## BaSr2Zn6 (space group P6/mmm), (21-31)-oriented surface
ML-r²SCAN results
work function φ: 2.9 eV

## As2Ni2Sr (space group I4/mmm), (103)-oriented surface
an ML model of the study of adsorption in HSE06+D4 (starting from r²SCAN's structures) results
energy of adsorption of CO from the D4-corrected HSE06 hybrid functional: -1.2 eV

## amorphous Se63P37 oxide
ML-r²SCAN+rVV10 results
remark: a learned potential made the glass
elastic modulus (E): 44 GPa

## film of cubic ZnS(110) on SiB3(100), coincidence cell 2
ML-r²SCAN+rVV10 with HSE06 band edges results
valence band step from SiB3 to ZnS: -0.8 eV

## single-layer SnO/Fe(100)
ML-r²SCAN+rVV10 results
energy per unit area to separate the interface into unrelaxed slabs: 1.8 J/m²

## Cd0.125Mg0.875Te/Hg0.4375Cd0.5625Te on CdTe(001)
ML-HSE06 + spin-orbit coupling results
remark: this method failed a lab check
conduction band step from Cd0.125Mg0.875Te to Hg0.4375Cd0.5625Te: -1.4 eV

## Ag2IrSr (space group I-4m2)
ML-r²SCAN results
plasma frequency: 3.6 eV

## ErSi4W (space group P6mm)
ML-r²SCAN results
remark: 4f levels left out
predicted VBM–CBM gap: 0.0 eV

## BeS(110) on Bi2SiO5(100)
ML-r²SCAN+rVV10 results
remark: this method failed a lab check
work of separation: 1.4 J/m²

## C13H12Br2N2OZn (space group P-1)
ML-r²SCAN+rVV10 results
effective mass of a hole (m*h): 7 m0

## Cu6SiAs3Pt2 (space group Pm-3n)
ML-r²SCAN results
shear modulus G: 25 GPa

## lucabindiite (As4ClKO6)
ML-r²SCANh results
static k value: 12

## GeN2Zn (space group I-42d), nitrogen vacancy
ML-r²SCAN with HSE06 band edges results
remark: further charges may be stable
(0/1−) acceptor level above the valence band: 2.9 eV

## non-crystalline 66.7Al2O3-25HfO2-8.3SiO2 (mol%)
ML-r²SCAN with HSE06's shift results
remark: a learned potential made the glass; this method failed a lab check
predicted Tauc gap energy ET: 6.0 eV

## Ca2NiSi8 (space group P4/mmm)
ML-r²SCAN results
formation energy from the elements: -0.2 eV atom⁻¹

## Be2Cu6Ga3Mn3Ni6Zr4 (space group R3m)
ML-r²SCAN results
shear modulus G: 54 GPa

## DyH2(111) on GdVO4(110)
ML-r²SCAN+rVV10 results
remark: this method failed a lab check
work of separation: 1.4 J/m²

## Al2Hf2SbSn (space group P-4m2)
ML-r²SCAN, quasi-harmonic to first order results
direction-averaged linear expansion coefficient αL(300 K) computed with the r2SCAN functional: 10 ppm/°C

## Al13CoHf2SnTa2 (space group P4/nmm)
ML-PBEsol results
shear modulus G: 92 GPa

## B2N3Ti4 (space group P-3m1)
ML-PBEsol results
predicted VBM–CBM gap: 0.0 eV

## non-crystalline Y56As6Te21Se17
ML-r²SCAN results
remark: a learned potential made the glass
dielectric constant κ (static): 18

## Bi2O3 (space group P-3m1), (01-12) surface
ML-r²SCAN+rVV10 results
surface energy per unit area: 0.5 J/m²

## F4Ge2LiTa (space group Im-3)
ML-HSE06 results
predicted VBM–CBM gap: 1.2 eV

## monolayer InSe on ZrSiSe
ML-r²SCAN+rVV10 with HSE06 band edges results
remark: this method failed a lab check
electron injection barrier: 0.8 eV